A machine-learned model estimated all of the following values to approximate the stated functional; they are not calculations or measurements. Some random noise has been added.

For a system consisting of the nearest-neighbour pair of a substitutional F atom and substitutional Ru in germanium, the ML-estimated HSE06 neutral complex binding energy is about 1.8 eV.
[ML-estimated r2SCAN+rVV10] The work of separation (relaxed, with the impurity staying on whichever surface gives the lower energy) for Li(110) deposited over F at a dose of 4.8e14 cm^-2 on Nb-ended aluminium diboride-type NbB2(0001) (remark: this method has passed no lab check, and failed one on pairs that react) is 1.75 J/m².
Our ML-estimated r2SCAN estimate of the separation energy per unit area (after relaxation, impurity kept on the side that minimizes the energy) for Ag(001) in contact with CaF2(111) (fluorite structure) across an interface containing 5.6 Cl atoms per square nanometre (remark: not checked against measurements) is about 0.0 J/m².
In the case of a layer of W(110) on a substrate of anti-rutile-type Ti2N(111) with a sheet density of 1.4e15 B atoms per cm² sandwiched between them (remark: not checked against measurements), the work of separation after relaxation from ML-estimated r2SCAN is 3.61 J/m².
Note that the ML-estimated r2SCAN segregation energy for an extra Ru atom between lattice sites at the buried interface of NiSi2-covered Ge(001) (remark: an idealized interface) is about -3.6 eV.
This section concerns Ag(111) on rutile-type SnO2(100) with an amount of F equivalent to 1/3 ML trapped beneath the film (remark: this method failed a lab check: a work of adhesion's change between two substrates), whose interfacial work of separation in ML-estimated r2SCAN+rVV10 is 1.54 J/m².
Based on ML-estimated HSE06, the pairing energy (isolated neutral defects minus neutral pair, positive if bound) for a complex of one Ta atom in an interstitial position and Ti at a site normally held by Al at nearest-neighbour separation in θ-Al2O3 is estimated at 1.1 eV.
Estimated relaxed work of adhesion for Cu3Au(111) in contact with Al-ended Ti2AlN(0001) (211 MAX structure) across an interface containing 11.1 atoms/nm² of Ti (remark: not checked against measurements) (ML-estimated r2SCAN): 3.26 J/m2.
If ML-estimated r2SCAN is used for a substitutional Se atom placed at the TaGe2-on-Si(110) interface (remark: an idealized interface), the resulting best-site segregation energy (interface minus semiconductor interior) is -2.56 eV.
If you need the pair binding energy (neutral charge states, negative if unbound) for the Ni interstitial adjacent to substitutional F on the Ge site in SiGe, ordered as zinc blende (the real alloy is random), ML-estimated HSE06 gives 2.53 eV.
For one Zn atom in place of a host Ge atom paired with a single Pt interstitial at nearest-neighbour distance in Ge (Fd-3m), the association energy (energy released on pairing, with all species neutral) at the ML-estimated HSE06 level of theory is 1.1 eV.
Method: ML-estimated HSE06; property: binding energy (neutral pair relative to its separate neutral parts, positive if bound); structure: the Zr_i defect and Au at an interstitial site on neighbouring sites in SiGe; value: about 1.8 eV.
